# A fitted model's guesses for known or invented materials (not simulated directly)

Crystal, Method, Remark, n-SBH [eV]
VSi2/ZnO(10-10) Schottky contact, ML-r2SCAN with HSE06 band edges, this method failed a lab check, -0.2
CoAs/InAlAs2(110) Schottky contact, ML-r2SCAN with HSE06 band edges, this method failed a lab check, 0.5
TiAl2/ZnS(110) Schottky contact, ML-r2SCAN with HSE06 band edges, this method failed a lab check, 1.1
MoSi2/Ge(110) Schottky contact, ML-r2SCAN with HSE06 band edges, this method failed a lab check, 0.6